Neural-network predictions (not first-principles results).

Calculations on In₃AgCa₂ [Cm] with ML-DFT (r2SCAN) yield a mean sound speed of 2.4 km/s.